Estimates for ideal, clean interfaces

{"formula": "AgMg(110) on Sc-ended ScB2(11−21) (aluminium diboride structure)", "xc": "ML-r2SCAN+rVV10", "remark": "this method has passed no lab check, and failed one on pairs that react", "work of separation [J/m²]": 1.56}
{"formula": "R-3m Ti8C5(01-12) on R32 Ni3Se2(10-11)", "xc": "ML-r2SCAN+rVV10", "work of separation [J/m²]": 2.5}
{"formula": "P-3m1 HfTe2(0001) on I41/a SrMoO4(101)", "xc": "ML-r2SCAN+rVV10", "remark": "this method failed a lab check: work of separation", "work of separation [J/m²]": 0.3}
{"formula": "P6/mmm NbAu2(11-20) on R3m BaTiO3(11-20)", "xc": "ML-r2SCAN+rVV10", "remark": "this method failed a lab check: work of separation", "work of separation [J/m²]": 1.4}
{"formula": "P6/mmm YGa2(11-20) on Fm-3m Rh(111)", "xc": "ML-r2SCAN+rVV10", "work of separation [J/m²]": 3.9}
{"formula": "cubic LaSn3(110) deposited on orthorhombic AlTaO4(010)", "xc": "ML-r2SCAN+rVV10", "remark": "this method failed a lab check: work of separation", "work of separation [J/m²]": 0.97}
{"formula": "Pnma Cr3C2(001) on Fddd TiGe2(111)", "xc": "ML-r2SCAN+rVV10", "work of separation [J/m²]": 3.31}
{"formula": "P-3m1 ZrTe2(0001) on Pm-3m ThRh3(100)", "xc": "ML-r2SCAN+rVV10", "work of separation [J/m²]": 2.05}
{"formula": "cubic Ta(111) deposited on cubic ErMg(111)", "xc": "ML-r2SCAN+rVV10", "work of separation [J/m²]": 3.18}
{"formula": "hexagonal Ti5Si3(0001) deposited on cubic Ba3SnO(111)", "xc": "ML-r2SCAN+rVV10", "work of separation [J/m²]": 2.1}
{"formula": "TaN(11-20) (P-62m) deposited on cubic TbTe(100)", "xc": "ML-r2SCAN+rVV10", "work of separation [J/m²]": 1.58}
{"formula": "R-3m B13C2(0001) on Pm-3m PrHg(111)", "xc": "ML-r2SCAN+rVV10", "work of separation [J/m²]": 3.84}